According to ML-r2SCAN, a neutral V$_\text{Rh}$ center in Rh$_{16}$Cd$_{9}$Y$_{3}$O$_{52}$ (space group Pm$\bar{3}$n) (Rh-rich chemical potentials) has a formation energy before relaxation of 8 eV.

According to ML-r2SCAN, a neutral Sr vacancy in SrAlSi4N7 (space group P63mc) (Sr-rich) has a formation energy before relaxation of 8 eV.

According to ML-r2SCAN, a neutral V$_\text{Ba}$ center in CoThBa$_{3}$N$_{4}$ (space group P2/m) (Ba-rich chemical potentials) has a formation energy before relaxation of 4.2 eV.

According to ML-r2SCAN, a neutral C vacancy in Nb3Al2C (space group P4132) (C-rich) has a formation energy before relaxation of 2.1 eV.

At the ML-r2SCAN level, a neutral V$_\text{Ni}$ center in Sn$_{2}$Ni$_{2}$Y (space group I4/mmm) (Ni-rich chemical potentials) shows a formation energy before relaxation of 0.7 eV.

According to ML-r2SCAN, a neutral V$_\text{Co}$ center in Nb$_{4}$Co$_{9}$La (space group I4/mcm) (Co-rich chemical potentials) has a formation energy before relaxation of 1.7 eV.

According to ML-r2SCAN, a neutral V$_\text{Ra}$ center in NaCl-type RaO (Ra-rich chemical potentials) has a formation energy before relaxation of 8 eV.

At the ML-r2SCAN level, a neutral Co vacancy in Co (space group Im-3m) (Co-rich) shows a formation energy before relaxation of 1.9 eV.